Surrogate-model predictions

{"compound": "Nb4AlC3(0001)/TaO2(110) junction", "method": "ML-predicted r²SCAN+rVV10", "work of separation per unit area [J m-2]": 2.88}
{"compound": "TiN(100)/B6P(10-11) junction", "method": "ML-predicted r²SCAN+rVV10", "remark": "this method failed a lab check: work of separation", "work of separation per unit area [J m-2]": 1.78}
{"compound": "Co2MnGe(111)/DyH2(111) junction", "method": "ML-predicted r²SCAN+rVV10", "work of separation per unit area [J m-2]": 2.6}
{"compound": "SiC2N4(110)/PbTe(100) junction", "method": "ML-predicted r²SCAN+rVV10", "work of separation per unit area [J m-2]": 0.22}